At the ML-r2SCAN level, CuLi3La2Sb4 (space group P-4m2) shows a reflectance (550 nm) of 43.9 %.

At the ML-r2SCAN level, Mo14W (space group I4/m) shows a states at Fermi level of 0.531 per eV per atom.

According to ML-r2SCAN, Zn3Co2Ni18Ge10Ru3Pt3 (space group Imm2) has a colour CIELAB (L*) of 78.8.

According to ML-r2SCAN, Mn3AuC12 (space group P-3m1) has a spin polarisation at Fermi level of -32 %.